Predictions of a model fitted to DFT for real and hypothetical materials.

Calculations on Li at the Cd position in rhombohedral CdIn₄P₄Se (#160) with ML-r2SCAN+rVV10 with HSE06 band edges (remark: further charges may be stable) yield a (0/−1) CTL above the VBM of 0.06 eV. Calculations on rhombohedral RhNbF₈ (#166) with ML-r2SCAN+rVV10 yield a hole effective mass m_p* of 11.7 m_0. With ML-r2SCAN+rVV10, quasi-harmonic to first order, we obtain for trigonal SrCd₂P₂ (#164) a direction-averaged linear expansion coefficient α_L(300 K) computed with the r2SCAN functional of 12.6 ×10⁻⁶ K⁻¹. With ML-r2SCAN with HSE06 band edges, we obtain for O vacancy in CaCuTeO5 (C2/c) (in the growth that favours it most) (remark: further charges may be stable) a formation energy with the Fermi level at midgap of 1.32 eV. Calculations on the (100) surface plane of orthorhombic FeRuRh₄ (#47) with ML-r²SCAN yield a vacuum work function of 4.76 eV. Calculations on the (010) surface plane of triclinic Rb₂SiS₃ (#2) with an ML model of the study of adsorption in HSE06+D4 (starting from r2SCAN+rVV10's structures) yield an adsorption energy E_ads of CO calculated using HSE06 with the D4 dispersion correction of -0.22 eV. With ML-r²SCAN, we obtain for SiO₂/HfO₂ (amorphous, oxide dipole layer with Ca/Eu = 50/50) (remark: a learned potential made the glass; this method failed a lab check; the HfO2 is largely crystalline) a shift in threshold voltage of -0.663 V. Calculations on the junction between Si₀.₅Ge₀.₃₇₅Sn₀.₁₂₅ and Ge on a (110) In₀.₇₅Al₀.₂₅P substrate with ML-HSE06 + SOC (remark: this method failed a lab check) yield a conduction band offset of the second layer with respect to the first layer of -0.09 eV. Calculations on Ba2SiPbSO8 (P21/c) with ML-r²SCAN yield a m_e* of 1.41 m_0. With ML-r²SCAN, we obtain for Na2InBTe4 (I-4) a bulk modulus K of 25.6 GPa. With ML-HSE06 + SOC, we obtain for the junction between Al₀.₁₂₅Ga₀.₈₇₅As₀.₁₈₇₅Sb₀.₈₁₂₅ and AlAs₁₋ₓSbₓ (x = 0.5) on a (001) InP substrate (remark: this method failed a lab check) a conduction band offset of the second layer with respect to the first layer of 0.03 eV. Calculations on the junction between KₓAg₁₋ₓNbO₃ (x = 0.5) and LaAlₓSc₁₋ₓO₃ (x = 0.5) on a (001) Ba₀.₅Sr₀.₅TiO₃ substrate with an ML model of a dielectric-dependent hybrid + SOC (remark: this method failed a lab check) yield a conduction band offset of the second layer with respect to the first layer of 3.25 eV. With ML-r2SCAN+rVV10, we obtain for the ZrTe₂ (0001) (P3̄m1)/Cu₃VSe₄ (100) (P4̄3m) interface (remark: this method failed a lab check) a work of interfacial separation of 0.53 J m⁻². With ML-r2SCAN+U, we obtain for Cu4Co3AlO8 (P2/m) an estimated VBM–CBM gap of 1.61 eV. Calculations on tetragonal Ca₃AuIn₂ (#123) with ML-r²SCAN yield an estimated VBM–CBM gap of 0.00 eV. With ML-r2SCAN with HSE06 band edges, we obtain for interstitial W in Sc2WO6 (P212121) (remark: further charges may be stable) a (0/−1) CTL above the VBM of 4.15 eV.